Rough figures, taken from calculations and perturbed at random

With approximate HSE06, we obtain for Si on the B sublattice with the Si-on-B substitution as its nearest neighbour in h-BN (space group P63/mmc) (remark: Si_B–Si_B(-2) has rearranged away from the named sites) a defect-pair binding energy for Si_B(-1) + Si_B(-1) → Si_B–Si_B(-2) of -0.04 eV. With approximate HSE06, we obtain for an empty In lattice site directly beside the Zn-on-In substitution in zinc-blende InP (remark: Zn_In–v_In can rearrange into a lower defect; v_In can rearrange into a lower defect) a fixed-charge binding energy for Zn_In(-1) + v_In(-2) → Zn_In–v_In(-3) of -0.69 eV. Calculations on substitutional Ca on the Hf site directly beside Zr occupying one Hf site in monoclinic HfO2 (space group P21/c) with approximate HSE06 yield a binding energy (positive if they attract) (Ca_Hf(-2) + Zr_Hf(0) → Ca_Hf–Zr_Hf(-2)) of 0.31 eV. Calculations on Al on Si's site next to Au on Si's site in silicon with approximate HSE06 yield a binding energy with pair and constituents neutral of 1.54 eV. With approximate HSE06, we obtain for the Ge_Si-H_i complex in α-quartz SiO2 a binding energy (positive if they attract) (Ge_Si(0) + H_i(+1) → Ge_Si–H_i(+1)) of 0.04 eV. Calculations on a N_O substitution paired with the Mg vacancy in rock-salt MgO with approximate HSE06 (remark: N_O–v_Mg can rearrange into a lower defect) yield a pair binding energy (N_O(+1) + v_Mg(0) → N_O–v_Mg(+1)) of 3.6 eV. With approximate HSE06, we obtain for S occupying one O site adjacent to an empty O lattice site in β-Ga2O3 a binding energy of the complex formed via S_O(0) + v_O(+2) → S_O–v_O(+2) of 1 eV. Calculations on a nearest-neighbor pair of a vacant O site and a Si_Al substitution in α-Al2O3 with approximate HSE06 (remark: Si_Al–v_O can rearrange into a lower defect) yield a charge-conserving binding energy for Si_Al(+1) + v_O(0) → Si_Al–v_O(+1) of 0.09 eV. With approximate HSE06, we obtain for F on O's site next to Y on Zr's site in monoclinic ZrO2 (space group P21/c) a binding energy of the neutral pair of 4.71 eV. With approximate HSE06, we obtain for the nearest-neighbour pair of the As_Ge substitutional defect and a single As atom replacing Ge in diamond-cubic Ge a binding energy (positive if they attract) (Fermi level at mid-gap) of -0.12 eV. Calculations on Si on In's site next to interstitial H in In0.5Ga0.5As, with In and Ga in alternate (001) planes (the real alloy is mostly random) with approximate HSE06 yield a binding energy of the +2 complex of -0.56 eV. With approximate HSE06, we obtain for a single In atom replacing Ga directly beside F substituting for N in wurtzite GaN a binding energy for F_N(+2) + In_Ga(0) → F_N–In_Ga(+2) of 0.05 eV.